Estimates, from a fitted model

For each compound: ML-estimated band gap energy [eV]; ML-estimated thermal conductivity [W m⁻¹ K⁻¹]
LaO2 (Fm-3m): 4.05 8.5
Ga1.6Al0.4S3: 3.31 1.76
LiTa3(SnSe3)4: 0.97 0.81
N0.5S0.5Pt (P213, cubic): 0.69 20.6
CsPd2Br5: 1.69 0.84
Sr3Si(SbSe4)2: 1.35 0.493
NaSmP2S1.56O4.44: 4.23 1.41
Ga3NbO7 (Fm-3m, cubic): 3.89 2.33
BaGd2Te3.9S0.1: 1.39 0.92
Sb0.44Bi0.56SeI: 1.39 0.61
Si4B4Os: 1.63 22.0
BaGa2SnS6: 2.88 0.91
SiBiS3: 1.33 1.14
Na3SBr: 3.46 2.13
Zr0.85Hf0.15O2: 5.18 4.02
KGa3S5: 3.50 1.76
As0.76Ga0.2In0.8Sb0.24: 0.35 4.95
SnS1.6Se0.4: 1.91 3.50
LaTa0.05Nb0.95O4: 4.31 2.58
K2H20CO13 (Cc): 6.30 1.06
Ba0.6Sr2.4BPO3: 2.60 2.14
InSn2Se5Sb: 0.89 0.64
Li2RuTeO6: 1.55 4.24
La1.98Eu0.02O2S: 4.51 5.5